Estimates, from a fitted model

Columns: ML-estimated enthalpy of formation [eV/atom]; ML-estimated shear modulus G [GPa]; ML-estimated bulk modulus [GPa]; ML-estimated thermal conductivity λ [W/(m K)]
KHoCl4 is -2.51, 8.7, 19.8, 1.2
CaAl4Sb2O12 is -2.84, 99, 198, 4.4
Cr3Sb is -0.05, 66, 115, 5.8
AgSe2 (Pnnm, #58) is -0.07, 15.5, 55, 6.6
TeI2 is -0.09, 7.6, 13.0, 0.9
CaMgLa2O5 is -3.50, 70, 121, 2.3
NaSr2AlSiGe is -0.48, 26.5, 39.6, 1.2
Al3N2 is -1.16, 100, 163, 37
BiAlS3 is -0.80, 19.6, 37.8, 1.0
Eu2ZrF8 is -4.11, 28.2, 56, 1.7
Ta0.9Tm0.1P0.83 is -0.94, 111, 205, 10
KCu2PO5 is -1.83, 33.5, 62, 2.4
BrCaCl is -2.57, 10.9, 21.2, 1.8
LiPrS2 is -2.06, 31.4, 53, 1.7
CrFeO4 (I41/amd, #141) is -1.72, 44.9, 81, 5.8
TiNi2 is -0.37, 82, 184, 15
La2Zn3Br18O15 is -0.87, 10.0, 23.0, 1.1
Pt3O is -0.11, 60, 226, 17
HoBiTeI4 is -0.95, 9.4, 17.1, 0.45
Cs(LiTe)2 is -1.11, 10.6, 18.4, 1.1
Li4O3 is -1.79, 52, 73, 6.5
AlCu8 (I4/mmm, #139) is -0.08, 52, 135, 180
LaGe3 is -0.58, 37.8, 67, 18
CsNa6Sn3H19 is -0.08, 10.4, 14.9, 1.6
Na2BSBr3 is -1.23, 6.1, 14.0, 0.77
CuSb0.95As0.05O5.5H4 is -1.18, 28.3, 51, 2.9
RbBrO2F2 is -1.16, 8.0, 15.0, 0.70
NaH2 is -0.20, 13.8, 16.8, 5.0
Ni2MnSi is -0.44, 49.0, 168, 27
Rb2SeBr6 is -1.03, 7.7, 16.1, 0.56
Na3Sn2 is -0.24, 10.4, 22.0, 1.4
Br23Cs9FeNd3Rb3 is -2.01, 6.7, 14.7, 0.48